Surrogate-model predictions

At the ML-r²SCAN+rVV10 level, orthorhombic PbO(100) with a tetragonal Sr4P2O(101) overlayer shows a work of interfacial separation of 0.55 J/m².
According to ML-r²SCAN+rVV10, high-temperature BaSiO3(001) with a hexagonal close-packed Lu(10-10) overlayer (remark: this method failed a lab check: work of separation) has a work of interfacial separation of 1.45 J/m².
According to ML-r²SCAN+rVV10, orthorhombic V6Si5(110) with a tetragonal Ta2B(101) overlayer has a work of interfacial separation of 4.78 J/m².
According to ML-r²SCAN+rVV10, tetragonal Na2HgO2(001) with a TiO2(112) [I41/amd] overlayer has a work of interfacial separation of 0.35 J/m².
According to ML-r²SCAN+rVV10, cubic NbC(100) with an orthorhombic NiSi(001) overlayer has a work of interfacial separation of 2.33 J/m².
At the ML-r²SCAN+rVV10 level, rhombohedral CuGaO2(01-12) with a L12 VRh3(100) overlayer (remark: this method failed a lab check: work of separation) shows a work of interfacial separation of 2.24 J/m².
According to ML-r²SCAN+rVV10, the Ta2B(101)/RuAl(110) interface (remark: this method has passed no lab check, and failed one on pairs that react) has a work of separation (WoS) of 4.43 J/m².
At the ML-r²SCAN+rVV10 level, P63/mmc Tm(10-10) on P63/mmc Mg(10-11) shows a work of interfacial separation of 1.83 J/m².
At the ML-r²SCAN+rVV10 level, Pb(001) on NbB(111) (CrB structure) (remark: this method has passed no lab check, and failed one on pairs that react) shows a work of separation (WoS) of 1.8 J/m².
At the ML-r²SCAN+rVV10 level, I-42d CuInS2(101) on R-3m NaErS2(0001) shows a work of interfacial separation of 0.37 J/m².
At the ML-r²SCAN+rVV10 level, R-3m PdCoO2(0001) on P6222 NbGe2(10-10) shows a work of interfacial separation of 4.27 J/m².
According to ML-r²SCAN+rVV10, Nb(110) on Na2O(111) (antifluorite structure) (remark: this method failed a lab check: a work of adhesion's change between two substrates) has a work of separation (WoS) of 0.41 J/m².